a Sb3Be gate on a-HfO2 was studied in ML-r²SCAN (remark: a learned potential made the glass), where its unrelaxed work of separation equals 1.55 J m⁻².

a Zr3Sn gate on a-SiO2 was studied in ML-r²SCAN (remark: a learned potential made the glass), where its unrelaxed work of separation equals 1.30 J m⁻².

Within ML-r²SCAN, a Pb3Pd gate on a-HfO2 (remark: a learned potential made the glass) is found to have an unrelaxed work of separation of 0.21 J m⁻².

Within ML-r²SCAN, a NbSi gate on a-Al2O3, with 4.5 interfacial O atoms per nm² (remark: a learned potential made the glass) is found to have an unrelaxed work of separation of 2.32 J m⁻².

a crystalline W3VC4 gate on a-Al2O3 was studied in ML-r²SCAN (remark: a learned potential made the glass), where its unrelaxed work of separation equals 1.00 J m⁻².

AuNi on amorphous ZrO2 was studied in ML-r²SCAN (remark: a learned potential made the glass), where its unrelaxed work of separation equals 1.06 J m⁻².

a crystalline Os3Ru gate on a-ZrO2 was studied in ML-r²SCAN (remark: a learned potential made the glass), where its unrelaxed work of separation equals 1.74 J m⁻².

Within ML-r²SCAN, Re3In on amorphous Al2O3 (remark: a learned potential made the glass) is found to have an unrelaxed work of separation of 0.63 J m⁻².

Within ML-r²SCAN, an Ag3Ru gate on a-SiO2 (remark: a learned potential made the glass) is found to have an unrelaxed work of separation of 0.17 J m⁻².

a crystalline Zr gate on a-HfSiO4 was studied in ML-r²SCAN (remark: a learned potential made the glass), where its unrelaxed work of separation equals 3.08 J m⁻².

an Ag3Al gate on a-HfO2 was studied in ML-r²SCAN (remark: a learned potential made the glass), where its unrelaxed work of separation equals 1.17 J m⁻².

crystalline W3MoC4 on amorphous HfO2 was studied in ML-r²SCAN (remark: a learned potential made the glass), where its unrelaxed work of separation equals 1.62 J m⁻².

a crystalline Ti3VN4 gate on a-HfO2, with 7 interfacial O atoms per nm² was studied in ML-r²SCAN (remark: a learned potential made the glass), where its unrelaxed work of separation equals 4.38 J m⁻².

Within ML-r²SCAN, a crystalline Sc3Zr gate on a-Al2O3, with 2 interfacial O atoms per nm² (remark: a learned potential made the glass) is found to have an unrelaxed work of separation of 4.16 J m⁻².

Within ML-r²SCAN, an AlNb gate on a-HfSiO4 (remark: a learned potential made the glass) is found to have an unrelaxed work of separation of 1.23 J m⁻².

a crystalline IrRu gate on a-SiO2 was studied in ML-r²SCAN (remark: a learned potential made the glass), where its unrelaxed work of separation equals 0.61 J m⁻².